Estimated by a model fitted to DFT

- tetragonal ZrO2(100) on top of Bi2Te2Se(0001): ML-r2SCAN+rVV10 work of separation 0.46 J/m²